{"formula": "KHC₂O₄", "sg": "P2₁/c, #14", "xc": "ML-r2SCAN+SOC", "valence spin splitting coefficient α [eV Å]": 0.000}
{"formula": "C₃H₄Te₄", "sg": "P1̄, #2", "xc": "ML-r2SCAN+SOC", "valence spin splitting coefficient α [eV Å]": 0.000}
{"formula": "ZnCr₂ZrSe₆", "sg": "P31m, #157", "xc": "ML-r2SCAN+SOC", "valence spin splitting coefficient α [eV Å]": 0.102}
{"formula": "LaSc₂O₄F", "sg": "P4/mmm, #123", "xc": "ML-r2SCAN+SOC", "valence spin splitting coefficient α [eV Å]": 0.000}
{"formula": "Ca3GeI8", "sg": "R-3m", "xc": "ML-r2SCAN+SOC", "valence spin splitting coefficient α [eV Å]": 0.000}
{"formula": "C₁₆H₂₆B₂N₂O₈", "sg": "P1, #1", "xc": "ML-r2SCAN+SOC", "valence spin splitting coefficient α [eV Å]": 0.032}
{"formula": "Li₄ZrF₈", "sg": "Pnma, #62", "xc": "ML-r2SCAN+SOC", "valence spin splitting coefficient α [eV Å]": 0.000}
{"formula": "TlSc(CO₃)₂", "sg": "C2/c, #15", "xc": "ML-r2SCAN+SOC", "valence spin splitting coefficient α [eV Å]": 0.000}
{"formula": "Ta₂Ga₂Te₂Se₉O", "sg": "Pnma, #62", "xc": "ML-r2SCAN+SOC", "valence spin splitting coefficient α [eV Å]": 0.000}
{"formula": "KLi₈Ga₇Br₂₃", "sg": "P1, #1", "xc": "ML-r2SCAN+SOC", "valence spin splitting coefficient α [eV Å]": 0.096}
{"formula": "C₇H₁₃CoN₆", "sg": "P2₁/m, #11", "xc": "ML-r2SCAN+SOC", "valence spin splitting coefficient α [eV Å]": 0.000}
{"formula": "C₇F₈N₂O₈", "sg": "P1̄, #2", "xc": "ML-r2SCAN+SOC", "valence spin splitting coefficient α [eV Å]": 0.000}
{"formula": "Ba₃P₂F", "sg": "C2/c, #15", "xc": "ML-r2SCAN+SOC", "valence spin splitting coefficient α [eV Å]": 0.000}
{"formula": "Li₂KAlP₂", "sg": "Ibam, #72", "xc": "ML-r2SCAN+SOC", "valence spin splitting coefficient α [eV Å]": 0.000}
{"formula": "Ti3Ni4Sb4", "sg": "I-42m", "xc": "ML-r2SCAN+SOC", "valence spin splitting coefficient α [eV Å]": 0.099}
{"formula": "C8Rb9NO6", "sg": "P-1", "xc": "ML-r2SCAN+SOC", "valence spin splitting coefficient α [eV Å]": 0.000}
{"formula": "C10H17V7O2", "sg": "P-1", "xc": "ML-r2SCAN+SOC", "valence spin splitting coefficient α [eV Å]": 0.000}
{"formula": "BaLaGaO4", "sg": "P21/m", "xc": "ML-r2SCAN+SOC", "valence spin splitting coefficient α [eV Å]": 0.000}
{"formula": "Ba₃SbP", "sg": "Cmmm, #65", "xc": "ML-r2SCAN+SOC", "valence spin splitting coefficient α [eV Å]": 0.000}
{"formula": "GdSc₃(BO₃)₄", "sg": "P1̄, #2", "xc": "ML-r2SCAN+SOC", "valence spin splitting coefficient α [eV Å]": 0.000}
{"formula": "Mg₂CdGeSe₂S₂", "sg": "C2, #5", "xc": "ML-r2SCAN+SOC", "valence spin splitting coefficient α [eV Å]": 0.175}
{"formula": "YLu₃S₆", "sg": "P2₁/m, #11", "xc": "ML-r2SCAN+SOC", "valence spin splitting coefficient α [eV Å]": 0.000}
{"formula": "Li₂PbF₆", "sg": "P3̄1m, #162", "xc": "ML-r2SCAN+SOC", "valence spin splitting coefficient α [eV Å]": 0.000}
{"formula": "Cs₂CF₆", "sg": "Fm3̄m, #225", "xc": "ML-r2SCAN+SOC", "valence spin splitting coefficient α [eV Å]": 0.000}
{"formula": "C₁₀H₈Se₃", "sg": "P1̄, #2", "xc": "ML-r2SCAN+SOC", "valence spin splitting coefficient α [eV Å]": 0.000}
{"formula": "Na₂Ba₆Si₄O₁₅", "sg": "P2₁/c, #14", "xc": "ML-r2SCAN+SOC", "valence spin splitting coefficient α [eV Å]": 0.000}
{"formula": "Sr₂La₂O₅", "sg": "P2₁/m, #11", "xc": "ML-r2SCAN+SOC", "valence spin splitting coefficient α [eV Å]": 0.000}
{"formula": "Sr2AlCdSb2Se", "sg": "P-1", "xc": "ML-r2SCAN+SOC", "valence spin splitting coefficient α [eV Å]": 0.000}
{"formula": "Na2AlF5", "sg": "Pnma", "xc": "ML-r2SCAN+SOC", "valence spin splitting coefficient α [eV Å]": 0.000}
{"formula": "ZnCO₃", "sg": "R3̄c, #167", "xc": "ML-r2SCAN+SOC", "valence spin splitting coefficient α [eV Å]": 0.000}
{"formula": "Cs₂GeTeSe", "sg": "P2₁/m, #11", "xc": "ML-r2SCAN+SOC", "valence spin splitting coefficient α [eV Å]": 0.000}
{"formula": "ScPSe4", "sg": "P-1", "xc": "ML-r2SCAN+SOC", "valence spin splitting coefficient α [eV Å]": 0.000}